ML estimates (not calculations):

[ML-r²SCAN+rVV10] non-crystalline tantalum magnesium hafnium oxide (Ta0.58Mg0.34Hf0.08O1.95) (remark: a learned potential made the glass): Young's modulus (Y) = 108 GPa
[ML-r²SCAN+rVV10] amorphous Zr91Al9 at 2.519 g/cm³ (remark: a learned potential made the glass): Young's modulus (Y) = 83 GPa
[ML-r²SCAN+rVV10] non-crystalline SiAlON (37.6 at.% Si, 3.3 at.% Al, 17.1 at.% O and 42 at.% N) (remark: a learned potential made the glass): Young's modulus (Y) = 210 GPa
[ML-r2SCAN meta-GGA] a-Co-Fe-B (14 at.% Fe and 7 at.% B, balance Co) (remark: a learned potential made the glass; the modulus is about 15% above a fully relaxed glass's): Young's modulus (Y) = 157 GPa
[ML-r²SCAN+rVV10] non-crystalline silicon boron strontium oxide (Si0.55B0.4Sr0.05O1.75) (remark: a learned potential made the glass): Young's modulus (Y) = 45 GPa
[ML-r²SCAN+rVV10] non-crystalline Se-Si-S (33 at.% Si and 29 at.% S, balance Se) (remark: a learned potential made the glass): Young's modulus (Y) = 13 GPa
[ML-r²SCAN+rVV10] amorphous Si55Ta45 oxynitride with 37% N (remark: a learned potential made the glass): Young's modulus (Y) = 119 GPa
[ML-r²SCAN+rVV10] non-crystalline Se-Sb-Sn (36 at.% Sb and 6 at.% Sn, balance Se) (remark: a learned potential made the glass): Young's modulus (Y) = 20 GPa
[ML-r²SCAN+rVV10] amorphous Ge38As10Se47S5 (remark: a learned potential made the glass): Young's modulus (Y) = 25 GPa
[ML-r2SCAN meta-GGA] amorphous Fe55Mn17Ta18Mo10 (remark: a learned potential made the glass; the modulus is about 15% above a fully relaxed glass's): Young's modulus (Y) = 142 GPa
[ML-r²SCAN+rVV10] a-Zr-W (6 at.% W, balance Zr, 2.424 g/cc) (remark: a learned potential made the glass): Young's modulus (Y) = 75 GPa
[ML-r2SCAN meta-GGA] a-Ti-Ta-Zr (13 at.% Ta and 9 at.% Zr, balance Ti) (remark: a learned potential made the glass; the modulus is about 15% above a fully relaxed glass's): Young's modulus (Y) = 85 GPa